Wherever a method is named below, the value is a machine-learned estimate of what it would give, not a calculation or measurement. Some random noise has been added.

With ML-r²SCAN, the segregation energy (final minus initial energy as the dopant leaves the semiconductor interior for the best interface site) for a single C interstitial at the interface of Si(001) with an overlayer of Ni₄B₃ (remark: an idealized interface) is about -2.19 eV.
The ML-r²SCAN number for the bulk-to-interface segregation energy of an extra H atom between lattice sites at the interface that SiGe(110) forms with NbGe₂ (remark: an idealized interface) is about -1.4 eV.
The value we adopt for the ML-r²SCAN segregation energy per atom (most stable interface position minus a position inside the semiconductor) of a single B interstitial at the buried interface of TaB₂-covered SiGe(110) (remark: an idealized interface) is about -3.0 eV.
The entry for the Ni/Si(001) heterointerface hosting the Pd_i defect (remark: an idealized interface) records the ML-r²SCAN interface segregation energy as -1.8 eV.
The short answer is that the ML-r²SCAN segregation energy (dopant energy at the best interface site minus that inside the semiconductor) for Au at an interstitial site located at the Si(001)/ScNi (relaxed from COD 1523178) boundary (remark: an idealized interface) is -3.5 eV.
For the W interstitial at an interface site in the ZrC/Ge(110) stack (remark: an idealized interface), the interfacial segregation energy at the ML-r²SCAN level of theory is about -3.2 eV.
Result for substitutional As located at the Si(111)/Pt₂Si (ThH2 type) boundary (remark: an idealized interface), ML-r²SCAN level, bulk-to-interface segregation energy: -0.6 eV.
ML-r²SCAN | Se on the Si sublattice at the interface of LuSi (CrB type) on SiGe(001) (remark: an idealized interface) | interfacial segregation energy | about -1.34 eV
